Estimates, from a fitted model

Each compound, then its ML-estimated band gap E_g [electronvolts]
Hg1 Rb1 Se3 Tm1 = 2.4
Na2 O6 Te1 Zr1 = 3.6
H2 Pb6 Se13 = 1.0
P1 Sc1 Se4 = 1.6
cubic Ca2 Cr1 O6 V1 (Fm-3m, No. 225) = 1.6
Y<sub>0.97</sub>Ga<sub>0.03</sub>O<sub>2</sub> = 4.5
Ge1 K3 O8 S1 Y1 = 5.6
In<sub>0.9</sub>Ga<sub>0.1</sub>As = 0.48
Hg0.93Cd0.07Se = 0.58
B2 O6 Sn1 Zn1 = 5.0
In6 Mo1 O12 = 3.2
In1 K1 Se6 Sn2 = 1.8
BeGeAg2O4 = 2.5
As4 Ba3 K2 O14 = 4.8
Ga<sub>0.878</sub>In<sub>0.122</sub>As<sub>0.01</sub>Sb<sub>0.99</sub> = 0.59
BiSCl<sub>0.9</sub>I<sub>0.1</sub> = 1.8
Sr<sub>0.05</sub>Ca<sub>0.95</sub>SnN<sub>2</sub> = 2.4
O3 P1 Zn2 = 4.2
RuAs<sub>1.8</sub>Si<sub>0.2</sub> = 0.73
CuGa<sub>0.59</sub>In<sub>0.41</sub>Te<sub>2</sub> = 1.1
Tb<sub>0.96</sub>Eu<sub>0.04</sub>PO<sub>4</sub> = 8.1
As3 Cs2 Cu1 Hg1 = 0.9
ZnCr<sub>2</sub>Se<sub>3.8</sub>S<sub>0.2</sub> = 1.3
Ce1 Te3 Tm1 = 0.65